Estimated by a model fitted to DFT

{"compound": "P-6m2 NbN(10-10) on R-3c InF3(0001)", "method": "surrogate r2SCAN+rVV10", "remark": "this method failed a lab check: work of separation", "interfacial work of separation [J m⁻²]": 0.85}
{"compound": "Cu2ZnSnSe4 (001) (I-4)/NdB3O6 (10-1) (C2/c) interface", "method": "surrogate r2SCAN+rVV10", "interfacial work of separation [J m⁻²]": 0.52}
{"compound": "Li(110) on ThO2(111) (fluorite structure)", "method": "surrogate r2SCAN+rVV10", "remark": "this method failed a lab check: a work of adhesion's change between two substrates", "interfacial work of separation [J m⁻²]": 0.74}
{"compound": "Sr2In2O5 (100) (Ima2)/PbS (100) (Fm-3m) interface", "method": "surrogate r2SCAN+rVV10", "interfacial work of separation [J m⁻²]": 1.12}